Provenance: each value below was estimated by a machine-learned model emulating the named method, and none was calculated or measured. Some random noise has been added.

Note that the ML-predicted r2SCAN+rVV10 work of separation (relaxed, with the impurity staying on whichever surface gives the lower energy) for the Co(0001)/Y2SiO5(001) (X2 oxyorthosilicate structure) junction incorporating F at 1/4 monolayer coverage (remark: this method failed a lab check: a work of adhesion's change between two substrates) is about 1.1 J/m2.
The value we adopt for the ML-predicted HSE06 neutral-pair binding energy (positive when the pair is more stable than its separate neutral parts) of one Ru atom in an interstitial position in the first coordination shell of Pd on the Si sublattice in silicon is 2.1 eV.
We consider silicon with the Ta-on-Si substitution sitting right next to a substitutional Te atom, for which the ML-predicted HSE06 defect binding energy (pair and separate parts all uncharged, positive means bound) is 1.6 eV.
The entry for ζ-Fe2N-type W2C(111) coated with Pd(001), with H at an areal density of 6.1 nm^-2 at the boundary (remark: not checked against measurements) records the ML-predicted r2SCAN work of separation (relaxed separated slabs minus the joined interface, per unit area, with the impurity on its preferred side) as 2.8 J/m2.
Modelling germanium containing Hf at a site normally held by Ge and the Pt interstitial as nearest neighbours with ML-predicted HSE06, one finds that the binding energy (neutral pair relative to its separate neutral parts, positive if bound) is 1.8 eV.
For Au(111) bonded to ReO3(110) (rhenium trioxide structure) with S impurities at 1.4e15 cm⁻² in between (remark: not checked against measurements), the relaxed work of separation at the ML-predicted r2SCAN level of theory is about 0.06 J/m².
For reference, the ML-predicted HSE06 trap binding energy (last interstitial only, all species neutral, positive if trapped) for a complex of one vacancy and three Bi on adjoining lattice sites in Si (Fd-3m) with an extra Cr atom between lattice sites attached is about 1.56 eV.
In the ML-predicted HSE06 description of Si (Fd-3m) containing a single Ru interstitial attached to the dopant-decorated vacancy N2V (remark: all defects neutral), the stepwise interstitial binding energy is 2.6 eV.
ML-predicted r2SCAN | a single S interstitial at the buried interface of Yb (fcc)-covered SiGe(110) (remark: an idealized interface) | interface segregation energy | -5.5 eV
Property: binding energy (neutral pair relative to its separate neutral parts, positive if bound); system: Nb occupying one W site paired with S on the Se sublattice at nearest-neighbour distance in WSe2 (P63/mmc); ML-predicted HSE06 value: about 0.3 eV.
For the nearest-neighbour configuration of an extra C atom between lattice sites and one Sb atom in place of a host Si atom in α-quartz SiO2 (remark: all defects neutral), we find the ML-predicted HSE06 pair binding energy to be about 3.95 eV.
